Machine-learning estimates for known or invented materials (not first-principles results).

[ML-r2SCAN+rVV10] amorphous tantalum aluminum hafnium oxide (Ta0.6Al0.28Hf0.12O2.16) (remark: a learned potential made the glass): formation energy = -3.14 eV/atom
[ML-r2SCAN+rVV10] amorphous Al81Sr19 oxide (remark: a learned potential made the glass): formation energy = -3.26 eV/atom